Estimated by a model fitted to DFT

estimated HSE06 gives the first-neighbour pair formed by Sr substituting for Ga and B at a site normally held by Ga in wurtzite GaN (space group P63mc) (remark: shallow levels aren't counted) a ε(+1/0) above the valence band maximum of 0.3 eV. ML-predicted HSE06 predicts that O on Si's site next to Te on Si's site in diamond cubic Si (space group Fd-3m) (remark: shallow levels aren't counted) has a location of ε(+2/+1) above the valence band edge of 0.34 eV. ML-predicted HSE06 gives the Al_Zr substitutional defect in the first coordination shell of Zn on the Hf sublattice in HfZrO4 (space group Pc) (an ordered alloy) (remark: shallow levels aren't counted) a thermodynamic charge transition level (-3/-5) from the valence band of 5.54 eV. surrogate HSE06 gives Y in place of one Si atom paired with an extra, interstitial Na atom in α-quartz SiO2 (remark: shallow levels aren't counted) a transition level above valence band (+1/0) of 1.23 eV. ML-HSE06 gives Hf occupying one B site with Br on the N sublattice as its nearest neighbour in h-BN (space group P63/mmc) (remark: shallow levels aren't counted) a +1/0 charge-state transition energy above the VBM of 4.37 eV. ML-predicted HSE06 predicts that Li on Hf's site next to a vacancy of Hf in m-HfO2 (remark: shallow levels aren't counted) has a thermodynamic -1/-3 level above the valence band of 1.92 eV. ML-estimated HSE06 gives fluorine in place of one oxygen atom next to a cobalt atom at an interstitial site in quartz-type GeO2 (remark: shallow levels aren't counted) a thermodynamic +1/0 level above the valence band of 3.27 eV. surrogate HSE06 predicts that a complex of Al at a N site and a missing Al atom in wurtzite AlN (space group P63mc) (remark: shallow levels aren't counted) has a ε(-1/-2) referenced to the valence band edge of 4.4 eV.